ML estimates for known or invented materials (not calculations):

compound & symmetry & case & functional & formation energy [eV] \\
\hline
CaZr$_{2}$H$_{10}$ & Cmce, no. 64 & neutral $\mathrm{V_{H}}$ center, H-rich & ML-r²SCAN & 0.70 \\
Ba$_{2}$(OH)$_{2}$ICl & P3m1, no. 156 & neutral $\mathrm{V_{O}}$ center, O-rich & ML-r²SCAN & 3.80 \\
TiSn$_{2}$ & Cmmm, no. 65 & neutral $\mathrm{V_{Ti}}$ center, Ti-rich & ML-r²SCAN & 1.24 \\
ordered Zr$_{0.25}$Ti$_{0.75}$Zn & P4/mmm, no. 123 & neutral $\mathrm{V_{Ti}}$ center, Ti-rich & ML-r²SCAN & 1.96 \\
ordered Zr$_{6.5}$Ti$_{0.5}$TcRu & I4mm, no. 107 & neutral $\mathrm{V_{Ru}}$ center, Ru-rich & ML-r²SCAN & 2.86 \\
CuGaMoO$_{5}$ & P2$_{1}$/c, no. 14 & neutral $\mathrm{V_{O}}$ center, O-rich & ML-HSE & 3.98 \\
Cd$_{2}$Si$_{3}$O$_{8}$ & C2/m, no. 12 & neutral $\mathrm{V_{Cd}}$ center, Cd-rich & ML-r²SCAN & 5.48 \\
C10H20N2O3 & P1 & neutral C vacancy, C-rich & ML-r²SCAN & 0.46 \\
La$_{3}$Fe$_{4}$BiO$_{16}$ & C2/c, no. 15 & neutral $\mathrm{V_{Fe}}$ center, Fe-rich & ML-r2SCAN+U & 6.69 \\
Ac$_{3}$GdCr$_{6}$O$_{24}$ & Cc, no. 9 & neutral $\mathrm{V_{Cr}}$ center, Cr-rich & ML-r²SCAN & 9.94 \\
MnSiNi2Ge2O9 & R-3 & neutral O vacancy, O-rich & ML-r2SCAN+U & 4.86 \\
LaGaTeO$_{6}$ & P312, no. 149 & neutral $\mathrm{V_{O}}$ center, O-rich & ML-r²SCAN & 3.22 \\
WMo$_{2}$AlB$_{3}$ & Cmcm, no. 63 & neutral $\mathrm{V_{Al}}$ center, Al-rich & ML-r²SCAN & 0.89 \\
O6 Pa1 Rb2 Ta1 & P6₃/mmc & neutral O vacancy defect, O-rich chemical potentials & ML-r2SCAN+U & 6.29 \\
LuPt$_{3}$ & Pm-3m, no. 221 & neutral $\mathrm{V_{Pt}}$ center, Pt-rich & ML-r²SCAN & 1.73 \\
Y$_{2}$Zr$_{2}$CoCu$_{4}$Si$_{4}$ & I4/mmm, no. 139 & neutral $\mathrm{V_{Si}}$ center, Si-rich & ML-r²SCAN & 3.27 \\
CaMgBi$_{6}$Pd$_{24}$ & P4/mmm, no. 123 & neutral $\mathrm{V_{Bi}}$ center, Bi-rich & ML-r²SCAN & 1.68 \\
sodium indate (NaInO$_{2}$) & R-3m, no. 166 & neutral $\mathrm{V_{In}}$ center, In-rich & ML-r²SCAN & 8.87 \\
HoAgSe$_{2}$ & I4$_{1}$md, no. 109 & neutral $\mathrm{V_{Se}}$ center, Se-rich & ML-r²SCAN & 2.75 \\
Ca5Ti2N6 & C2/c & neutral N vacancy, N-rich & ML-r²SCAN & 3.57 \\
MgZn$_{2}$As$_{2}$ & P-3m1, no. 164 & neutral $\mathrm{V_{Zn}}$ center, Zn-rich & ML-r²SCAN & 0.89 \\
CsZnPO4 & P21/c & neutral O vacancy, O-rich & ML-r2SCAN+rVV10 & 4.57 \\
iron orthotantalate (FeTaO$_{4}$) & Cmmm, no. 65 & neutral $\mathrm{V_{O}}$ center, O-rich & ML-r²SCAN & 4.47 \\
MgPdVSe$_{6}$ & P4$_{2}$nm, no. 102 & neutral $\mathrm{Vac_{Se}}$ center, Se-rich & ML-r²SCAN & 0.53 \\
CuSi$_{2}$Sn$_{6}$Mo$_{10}$ & P6/mmm, no. 191 & neutral $\mathrm{V_{Mo}}$ center, Mo-rich & ML-r²SCAN & 1.03 \\
Cs$_{2}$B$_{2}$O$_{3}$S & C2, no. 5 & neutral $\mathrm{V_{Cs}}$ center, Cs-rich & ML-r²SCAN & 4.08 \\
RbCu$_{6}$Se$_{4}$ & I4/mmm, no. 139 & neutral $\mathrm{V_{Cu}}$ center, Cu-rich & ML-r²SCAN & -0.08 \\
Ag$_{2}$ScAlO$_{4}$ & P2/m, no. 10 & neutral $\mathrm{V_{O}}$ center, O-rich & ML-r²SCAN & 4.36 \\
K$_{4}$Sc$_{3}$SbTe$_{8}$ & R-3m, no. 166 & neutral $\mathrm{V_{Sc}}$ center, Sc-rich & ML-r2SCAN+rVV10 & 6.19 \\
Ho4SiGeS2 & Im-3m & neutral S vacancy, S-rich & ML-r²SCAN & 5.19 \\
BaGa$_{2}$O(BO$_{3}$)$_{2}$ & R-3c, no. 167 & neutral $\mathrm{V_{B}}$ center, B-rich & ML-r²SCAN & 9.48 \\
La$_{2}$Nd$_{16}$Ag & R3m, no. 160 & neutral $\mathrm{V_{Ag}}$ center, Ag-rich & ML-r²SCAN & 1.12 \\